Q: What does an ML model of a dielectric-dependent hybrid + SOC give for the LaAl0.75In0.25O3/YInO3 heterojunction grown on LaAl0.75Sc0.25O3(001) (remark: this method failed a lab check)?
A: The ΔEc (YInO3 relative to LaAl0.75In0.25O3) is -1.08 eV.

Task: estimate the ML-r2SCAN result for a film of Ta3Cr on HfO2 (remark: a learned potential made the glass; this method failed a lab check).
Answer: effective gate work function φm,eff 3.75 eV